Estimated by a model fitted to DFT

Q: What does estimated HSE06 give for an interstitial H atom neighboring an interstitial vanadium atom in baddeleyite-type HfO$_{2}$ (remark: shallow levels aren't counted)?
A: The transition level ε(1-/0) measured from the VBM is 4.54 eV.

Task: estimate the ML-HSE06 result for Te on C's site next to interstitial Cu in 4H-SiC.
Answer: energy lowering upon pairing, Te_C(0) + Cu_i(0) → Te_C–Cu_i(0) 0.84 eV